# Properties predicted by machine learning for materials that may not exist (not simulated directly)

| Formula | Space group | Case | Functional | Result |
|---|---|---|---|---|
| (201) orthorhombic NaAg2Tl surface | Pmma | - | ML-r²SCAN | adsorption energy of CO by r2SCAN -0.36 eV |
| Ba2InUO6 | I4/m | (110) surface | ML-RPBE | adsorption energy of N by RPBE 1.62 eV |
| (100) orthorhombic Co3Si9Mo10Ir2 surface | Pnma | - | an ML model of the study of adsorption in HSE06 (starting from r²SCAN's structures) | adsorption energy of H by HSE06 -0.80 eV |
| Th2SnO5 | P4/nmm | (111) surface | ML-RPBE | adsorption energy of O by RPBE 0.96 eV |
| (111) cubic CuIr7 surface | Fm-3m | - | ML-RPBE | adsorption energy of OH by RPBE 0.51 eV |
| (10-2) monoclinic NaLi5Br4F2 surface | P2_1/m | - | ML-RPBE | adsorption energy of N by RPBE 2.72 eV |
| (111) cubic SiTaGe surface | F-43m | - | an ML model of the study of adsorption in HSE06+D4 (starting from r²SCAN's structures) | adsorption energy of OH by HSE06+D4 -1.05 eV |
| (11-22) hexagonal MnAl2CrPt2 surface | P-62c | - | an ML model of the study of adsorption in HSE06+D4 (starting from r²SCAN's structures) | adsorption energy of H by HSE06+D4 -0.66 eV |
| (010) monoclinic CsKNp7I23 surface | P2/c | - | an ML model of the study of adsorption in HSE06+D4 (starting from r²SCAN's structures) | adsorption energy of CH3 by HSE06+D4 1.00 eV |
| BaCuF4 | I4/mcm | (211) surface | an ML model of the study of adsorption in HSE06 (starting from r²SCAN's structures) | adsorption energy of CO by HSE06 -0.46 eV |
| (11-2) monoclinic TlVPS5 surface | C2/m | - | an ML model of the study of adsorption in HSE06+D4 (starting from r²SCAN's structures) | adsorption energy of CO by HSE06+D4 -0.33 eV |
| Ni6RuZn | I41/amd | (105) surface | ML-r²SCAN | adsorption energy of H2O by r2SCAN -0.56 eV |
| (20-21) hexagonal Mn4FeCoB4 surface | P-62m | - | ML-r²SCAN | adsorption energy of H2O by r2SCAN -0.76 eV |
| Hf2KAs | Immm | (103) surface | ML-RPBE | adsorption energy of CO by RPBE -2.21 eV |
| Co9Ir4B2 | I-42m | (110) surface | ML-r²SCAN | adsorption energy of O by r2SCAN -0.43 eV |
| (010) orthorhombic ZrAu2AsP surface | Pmmn | - | ML-RPBE | adsorption energy of H by RPBE 0.08 eV |
| (120) orthorhombic Y3CoSi5 surface | Amm2 | - | ML-r²SCAN | adsorption energy of S by r2SCAN -2.51 eV |
| Ra3Ta2Te3O15 | R3m | (11-20) surface | ML-r²SCAN | adsorption energy of H2O by r2SCAN -1.14 eV |
| (110) cubic Ca6ZrO8 surface | Fm-3m | - | an ML model of the study of adsorption in HSE06+D4 (starting from r²SCAN's structures) | adsorption energy of NH3 by HSE06+D4 -1.32 eV |
| (010) orthorhombic Gd2YIr6C3N6 surface | Amm2 | - | an ML model of the study of adsorption in HSE06+D4 (starting from r²SCAN's structures) | adsorption energy of S by HSE06+D4 -2.02 eV |
| PbAl4Sb5 | I4/mmm | (001) surface | an ML model of the study of adsorption in HSE06+D4 (starting from r²SCAN's structures) | adsorption energy of F by HSE06+D4 -0.38 eV |
| (110) cubic Fe2CrMn surface | Fm-3m | - | ML-r²SCAN | adsorption energy of O by r2SCAN -1.68 eV |
| (010) monoclinic YTa2NbO6 surface | Cm | - | ML-RPBE | adsorption energy of CO by RPBE -1.68 eV |
| (0001) hexagonal ZnSc4N2S surface | P-6m2 | - | ML-RPBE | adsorption energy of O by RPBE -3.12 eV |